SrH5C8S2O3 (Cc, no. 9) by ML-r²SCAN+rVV10 → energy spacing of the two uppermost valence bands 0.00 eV
RbNaAl2Cl8 (R-3, no. 148) by ML-r²SCAN+rVV10 → energy spacing of the two uppermost valence bands 0.00 eV
C10H13BrSe6O3 (P-1, no. 2) by ML-r²SCAN+rVV10 → energy spacing of the two uppermost valence bands 0.03 eV
CsTbP2Se7 (P-1, no. 2) by ML-r²SCAN+rVV10 → energy spacing of the two uppermost valence bands 0.03 eV